Crystal; Symmetry; Case; Functional; Valence band maximum below the vacuum level [eV]
C9H10O4; P1; (100) surface, from the bulk band edges; ML-HSE06; 6.25
ZnZrWO6; Pbcn; (001) surface, from the bulk band edges; ML-r2SCAN; 8.02